Rough figures, taken from calculations and perturbed at random

Crystal & Symmetry & Case & Functional & Remark & Result \\
\hline
monoclinic ZrO2 & P21/c & C on O's site next to Ca on Zr's site & approximate HSE06 & the host may rearrange around Ca_Zr(0) & binding energy (positive if they attract) (between neutral defects) 4.32 eV \\
silicon & - & C interstitial with the F_i defect as its nearest neighbour & approximate HSE06 & - & binding energy with the Fermi level at mid-gap 1.22 eV \\
β-Ga2O3 & - & substitutional N on the O site next to the C-on-O substitution & approximate HSE06 & - & binding energy (positive if they attract) (between neutral defects) 1.84 eV \\
zinc-blende GaAs & - & Te on the As sublattice in the first coordination shell of the Cu-on-Ga substitution & approximate HSE06 & - & binding energy (positive if they attract) (Cu_Ga(-2) + Te_As(+1) → Cu_Ga–Te_As(-1)) 0.95 eV \\
monoclinic HfO2 & - & In on Hf's site next to Y on Hf's site & approximate HSE06 & the host may rearrange around In_Hf–Y_Hf(0) & complex binding energy, In_Hf(0) + Y_Hf(0) → In_Hf–Y_Hf(0) 0.87 eV \\
rhombohedral LaAlO3 & - & Hf on Al's site next to Sr on La's site & approximate HSE06 & - & binding energy of the complex formed via Hf_Al(+1) + Sr_La(-1) → Hf_Al–Sr_La(0) 0.11 eV \\
zinc-blende GaP & F-43m & Mg_Ga-Si_Ga pair & approximate HSE06 & - & association energy for Mg_Ga(-1) + Si_Ga(+1) → Mg_Ga–Si_Ga(0) 0.57 eV \\
HfZrO4 & Pc & nearest-neighbor pair of Ti on the Hf site and Sc at a Hf site, an ordered alloy & approximate HSE06 & the host may rearrange around Sc_Hf–Ti_Hf(+1) & defect-pair binding energy for Sc_Hf(0) + Ti_Hf(+1) → Sc_Hf–Ti_Hf(+1) -0.27 eV \\
bixbyite In2O3 & Ia-3 & 1NN complex of one Ge atom in place of a host In atom with an interstitial F atom & approximate HSE06 & Ge_In–F_i can rearrange into a lower defect; F_i can rearrange into a lower defect & pair binding energy at total charge 0 0.57 eV \\
4H-SiC & P63mc & nearest-neighbor pair of a S atom occupying a C site and Mg substituting for Si & approximate HSE06 & - & binding energy, neutral complex from neutral partners 6.03 eV \\
θ-Al2O3 & - & complex of one Si atom in place of a host Al atom and a vacancy left by a missing Al atom at nearest-neighbour separation & approximate HSE06 & the host may rearrange around Si_Al–v_Al(+1) & binding energy associated with Si_Al(+1) + v_Al(0) → Si_Al–v_Al(+1) -0.24 eV \\
α-quartz SiO2 & - & 1NN complex of a single Cu interstitial with one Hf atom in place of a host Si atom & approximate HSE06 & the host may rearrange around Hf_Si–Cu_i(-1); the host may rearrange around Cu_i(-1) & reaction energy gain for Hf_Si(0) + Cu_i(-1) → Hf_Si–Cu_i(-1) 1.23 eV \\
wurtzite GaN & - & Fe replacing a Ga atom paired with the Ga vacancy & approximate HSE06 & - & binding energy (positive if they attract) (Fe_Ga(0) + v_Ga(0) → Fe_Ga–v_Ga(0)) 0.55 eV \\
CuAu-type InGaAs2 & - & Zn occupying one Ga site in the first coordination shell of Zn substituting for Ga, an ordered alloy & approximate HSE06 & - & binding energy (positive if they attract) (between neutral defects) -0.47 eV \\
α-quartz GeO2 & - & Hf on the Ge sublattice immediately neighbouring a vacant O site & approximate HSE06 & - & binding energy (positive if they attract) (between neutral defects) -0.6 eV \\
2H-MoS2 & P63/mmc & one O atom in place of a host S atom next to the H_i defect & approximate HSE06 & - & pair binding energy (O_S(0) + H_i(0) → O_S–H_i(0)) 1.03 eV \\
diamond (C) & - & first-neighbour pair formed by an empty C lattice site and Mg on the C sublattice & approximate HSE06 & - & binding energy (positive if they attract) (Mg_C(-1) + v_C(0) → Mg_C–v_C(-1)) 8.74 eV \\
sinoite (Si2N2O) & - & N monovacancy as a nearest neighbour of a single Si vacancy & approximate HSE06 & v_N–v_Si(-2) can rearrange into a lower defect; v_N–v_Si can rearrange into a lower defect; v_N(0) can rearrange into a lower defect; v_N can rearrange into a lower defect; the host may rearrange around v_Si(-2); v_Si can rearrange into a lower defect & fixed-charge binding energy (q = -2) 5.18 eV \\
HfSiO4 & I41/amd & vacant O site beside an O vacancy & approximate HSE06 & - & binding energy associated with v_O(0) + v_O(+2) → v_O–v_O(+2) 1.07 eV \\
wurtzite ZnO & - & Al on Zn's site next to Mg on Zn's site & approximate HSE06 & - & binding energy (positive if they attract) (Fermi level at the conduction band's bottom) 0.1 eV \\
zinc-blende ZnS & - & Na on Zn's site next to interstitial H & approximate HSE06 & - & binding energy of the neutral pair 3.29 eV \\
wurtzite BeO & - & B on Be's site next to a vacancy of Be & approximate HSE06 & some electrons of B_Be–v_Be(-5) may be the host's own; B_Be–v_Be(-5) may not be converged & binding energy of the -5 complex -2.14 eV \\
2H-WSe2 & P63/mmc & Cl occupying one Se site as a nearest neighbour of one Cl atom in place of a host Se atom & approximate HSE06 & - & binding energy associated with Cl_Se(0) + Cl_Se(0) → Cl_Se–Cl_Se(0) 0.4 eV \\
β-Si3N4 & - & first-neighbour pair formed by the O-on-N substitution and P on the Si sublattice & approximate HSE06 & - & binding energy for O_N(+1) + P_Si(+1) → O_N–P_Si(+2) -0.88 eV \\
wurtzite AlN & - & Sc_Al-V_N complex & approximate HSE06 & - & charge-conserving binding energy for Sc_Al(0) + v_N(-2) → Sc_Al–v_N(-2) 1.93 eV \\
InGaZnO4 & P2/m & nearest-neighbour pair of the H_i defect and a vacancy on the In sublattice, an ordered alloy & approximate HSE06 & - & Fermi-level-dependent binding energy at mid-gap 2.53 eV \\
zinc-blende BN & - & H atom at an interstitial site beside substitutional O on the N sublattice & approximate HSE06 & - & binding energy (positive if they attract) (between neutral defects) 3.18 eV \\
hexagonal La2O3 & - & one Zr atom in place of a host La atom and Si at a site normally held by La side by side & approximate HSE06 & the host may rearrange around Si_La–Zr_La(0) & binding energy (positive if they attract) (Si_La(-1) + Zr_La(+1) → Si_La–Zr_La(0)) 0.8 eV \\
zinc-blende ZnSe & F-43m & missing Zn atom beside a V_Se vacancy & approximate HSE06 & - & complex binding energy, v_Se(+2) + v_Zn(-1) → v_Se–v_Zn(+1) 1.76 eV \\
bixbyite Y2O3 & - & Ge substituting for Y with a single Ge atom replacing Y as its nearest neighbour & approximate HSE06 & some electrons of Ge_Y–Ge_Y(-4) may be the host's own; the host may rearrange around Ge_Y–Ge_Y(-4); some electrons of Ge_Y(-2) may be the host's own & pair binding energy at total charge -4 0.51 eV \\